| Formula | Symmetry | System | Method | Remark | Result |
|---|---|---|---|---|---|
| tetragonal SrCS3 | P4mm, No. 99 | (110) face, from the bulk band edges | ML-r²SCAN | - | ionization potential 5.6 eV |
| trigonal Ba3Ta2VO9 | P-3m1, No. 164 | - | ML-r²SCAN+U and HSE06 | - | static dielectric constant 23 |
| rhombohedral Ba3Y4O9 | R3, No. 146 | - | ML-GW (G₀W₀@r²SCAN) | - | predicted electronic band gap 5.6 eV |
| Fe(110) on CaF2(111) (fluorite structure) | - | - | ML-r²SCAN+rVV10 | this method failed a lab check | ideal work of separation (W_sep) 0.5 J/m² |
| monoclinic Ca2Rh3Zn9 | C2/c, No. 15 | neutral Zn-site vacancy (V_Zn), μ_Zn at the Zn-rich limit | ML-r²SCAN | - | E_f 1.2 eV |
| monoclinic Sc7AlO12 | C2/c, No. 15 | pair of Al_Sc and Sc_Al antisite defects, charge: 0 | ML-r²SCAN | - | E_f (close antisite pair) 0.3 eV |
| GaAs0.4375Sb0.5625/In0.9375Ga0.0625P on InP(110) | - | - | ML-HSE06 + SOC | this method failed a lab check | VBM of GaAs0.4375Sb0.5625 relative to In0.9375Ga0.0625P 0.9 eV |
| Os(0001) [P6_3/mmc] on a La2O3(0001) [P-3m1] substrate, coincidence cell 2 | - | - | ML-r²SCAN+rVV10 | this method failed a lab check | separation work 1.3 J/m² |
| Ir | Fm-3m | dilute Mn solute | ML-r²SCAN | - | solution energy relative to the elemental solute -0.9 eV |
| BaNaAuGeSe4 | C2 | - | ML-r²SCAN and r²SCAN+rVV10 | - | high-frequency dielectric constant 6.2 |
| monoclinic C18H10Cl2N2O4 | P2_1/c, No. 14 | - | ML-r²SCAN+rVV10 | - | predicted electronic band gap 2.1 eV |
| tetragonal In8As7LiO32 | P-4, No. 81 | - | ML-r²SCAN+rVV10 | - | formation energy from the elements -1.5 eV per atom |
| PtCuP | Pbca | (001) surface | ML-RPBE | - | ΔE_H (RPBE) -0.2 eV |
| Y6Pd2N | P21/c | (001) surface | ML-r²SCAN | - | vacuum work function 2.9 eV |
| tetragonal AlAg2RuSe4 | I-42d, No. 122 | Zr at the Al position (Zr_Al) | ML-HSE | further charges may be stable | transition level ε(0/+) measured from the VBM 0.8 eV |
| hexagonal La5Si3 | P6_3/mcm, No. 193 | La vacancy (V_La) diffusion, path: the easiest | ML-r²SCAN on a learned potential's paths | - | diffusion energy barrier 0.7 eV |
| amorphous 38SiO2–34ZnO–28WO3 (mol%) | - | - | ML-r²SCAN | a learned potential made the glass | static dielectric constant 8 |
| orthorhombic CaYCuSeS2 | Cmcm, No. 63 | Br at the S position (Br_S) | ML-HSE | further charges may be stable | transition level ε(0/+) measured from the VBM 2.1 eV |
| amorphous Si0.7Y0.3O1.85 on Si | - | - | ML-r²SCAN with hybrid band edges | a learned potential made the glass; this method failed a lab check | CBM of Si0.7Y0.3O1.85 relative to Si 2.4 eV |
| interface of In0.375Ga0.625As with Al0.5Ga0.5As, strained to Al0.6875Ga0.3125As (001) | - | - | ML-HSE06 + SOC | this method failed a lab check | VBM of In0.375Ga0.625As relative to Al0.5Ga0.5As 0.4 eV |
| cubic Li2RhGa | Fm-3m, No. 225 | (110) face | ML-r²SCAN | - | vacuum work function 3.7 eV |
| trigonal K3Mg2VF9 | P-3m1, No. 164 | - | ML-r²SCAN+U | - | predicted electronic band gap 3.2 eV |
| Ti2Pd in contact with GaSb(110) | - | - | ML-r²SCAN | - | specific interface energy γi 0.3 J/m² |
| Sr3WO6 | R-3 | Li on Sr's site, in the growth that favours it most | ML-r²SCAN with HSE06 band edges | further charges may be stable | formation energy for EF in the middle of the band gap 0.9 eV |
| LaMgSbO | P4/nmm | (103) surface, from the bulk band edges | ML-HSE | - | ionization potential 4.1 eV |
| orthorhombic Sr2Se3 | Cmcm, No. 63 | - | ML-r²SCAN+rVV10 | - | predicted electronic band gap 0.8 eV |
| interface of β-Al1.25In0.5Ga0.25O3 with β-AlIn0.25Ga0.75O3, strained to β-Al0.25Ga1.75O3 (010) | - | - | an ML model of a dielectric-dependent hybrid + SOC | this method failed a lab check | CBM of β-AlIn0.25Ga0.75O3 relative to β-Al1.25In0.5Ga0.25O3 0.2 eV |
| SiC(110) [F-43m] on Te(10-10) [P3_121] | - | - | ML-r²SCAN+rVV10 with HSE06 band edges | - | VBM of SiC relative to Te -1.6 eV |
| SiO2 | C2221 | Si migration by the vacancy mechanism, charge: 2, path: the easiest | ML-HSE06 on a learned potential's paths | - | diffusion energy barrier 1.8 eV |
| orthorhombic RuTa2 | Pmmn, No. 59 | - | ML-r²SCAN | - | room-temperature resistivity 22 μΩ·cm |
| InGaAs2(100) [P-4m2] [zincblende (110)] on K2SO4(010) [Pnma] | - | - | ML-r²SCAN+rVV10 with HSE06 band edges | - | VBM of InGaAs2 relative to K2SO4 3.9 eV |
| tetragonal Ti2Fe14Ir9Pt3 | P4/mmm, No. 123 | - | ML-r²SCAN | - | formation energy from the elements -0.3 eV per atom |